- P63/mmc MoS2(0001) on R-3m RbNdO2(10-14): ML-r2SCAN+rVV10 with HSE06 band edges (remark: 4f levels left out) valence-band edge of MoS$_{2}$ above that of RbNdO$_{2}$ -0.14 eV
- Cmc21 Si2N2O(110) on R3c BiAlO3(11-20): ML-r2SCAN+rVV10 with HSE06 band edges valence-band edge of Si$_{2}$N$_{2}$O above that of BiAlO$_{3}$ 0.35 eV
- Ca$_{4}$P$_{2}$O(101)/CaMg$_{2}$As$_{2}$(0001): ML-r2SCAN+rVV10 with HSE06 band edges valence-band edge of Ca$_{4}$P$_{2}$O above that of CaMg$_{2}$As$_{2}$ -0.23 eV
- PtAs$_{2}$(100)/CaF$_{2}$(110), coincidence cell 4: ML-r2SCAN+rVV10 with HSE06 band edges valence-band edge of PtAs$_{2}$ above that of CaF$_{2}$ 3.89 eV
- 6H SiC(10$\bar{1}$0)/In$_{2}$Ge$_{2}$O$_{7}$(010): ML-r2SCAN+rVV10 with HSE06 band edges valence-band edge of SiC above that of In$_{2}$Ge$_{2}$O$_{7}$ 2.56 eV
- PrScO$_{3}$(001)/hexagonal CdS(10$\bar{1}$0): ML-r2SCAN+rVV10 with HSE06 band edges (remark: 4f levels left out) valence-band edge of PrScO$_{3}$ above that of CdS -0.95 eV
- KBr(100)/CaCrO$_{4}$(100): ML-r2SCAN+rVV10 with HSE06 band edges valence-band edge of KBr above that of CaCrO$_{4}$ 1.29 eV
- BPO$_{4}$(100)/SiO$_{2}$(101) [P4$_{3}$2$_{1}$2]: ML-r2SCAN+rVV10 with HSE06 band edges valence-band edge of BPO$_{4}$ above that of SiO$_{2}$ -0.95 eV
- Ba$_{4}$Ta$_{2}$O$_{9}$(10$\bar{1}$0)/MgMoO$_{4}$(010): ML-r2SCAN+rVV10 with HSE06 band edges valence-band edge of Ba$_{4}$Ta$_{2}$O$_{9}$ above that of MgMoO$_{4}$ 1.61 eV
- BaZnOS(010)/BiInO$_{3}$(110): ML-r2SCAN+rVV10 with HSE06 band edges valence-band edge of BaZnOS above that of BiInO$_{3}$ 0.27 eV
- InGaN$_{2}$(010) [wurtzite (10-10)]/Ba$_{2}$PbO$_{4}$(001): ML-r2SCAN+rVV10 with HSE06 band edges valence-band edge of InGaN$_{2}$ above that of Ba$_{2}$PbO$_{4}$ 1.50 eV
- P-3m1 Pr2O2S(01-11) on F-43m InP(110): ML-r2SCAN+rVV10 with HSE06 band edges (remark: 4f levels left out) valence-band edge of Pr$_{2}$O$_{2}$S above that of InP -1.23 eV